Estimates, from a fitted model

ML-estimated energy gap [eV]:
TlIr0.78Pt1.22Te4: 0.40
MnP2S6: 2.6
Ru0.85Rh0.15Ge: 0.25
ScTl0.92K0.08S2: 1.6
Gd3GeS6Cl: 2.8
Sb2RuO2Br14: 1.3
BaS0.3Se2.7: 1.8
Sr3S3BrO8: 5.2
Cu0.75Cs0.05Rb0.15STe2: 1.0
ZnHg3(OCl2)2: 2.8
SnH5CI2.43Br0.57N2: 1.7
Si0.9Ge0.1O2: 7.7
NaInS0.3Se1.7: 2.6
Rb3AsSe3: 2.3
KLi2SbS4: 2.8
Cu1.92O0.78Br0.018N0.282: 2.1
Li2CdGe0.85Sn0.15S4: 3.1
B0.8Ga0.2Sb: 1.2
PtP3: 0.64
SrMg1.94Zn0.06Sb2: 1.3
Rb2Ga3CuSe6: 1.7
CsLi2PO4: 7.0
MgCuPt2O6: 1.5
LaCd2SiGeP5: 1.4
TlSb(BrO4)2: 3.5
Mg2.85Zn0.15P2: 1.9
InCl3: 5.1
Lu2SiAg2Se6: 2.0
Cu7GeSe5Cl (space group F-43m): 1.4
Al0.1Mo0.9O3 (space group Pnma): 2.7
CsLaMnTe3 (space group Cmcm): 1.8
K3RbTbEuBr9: 3.0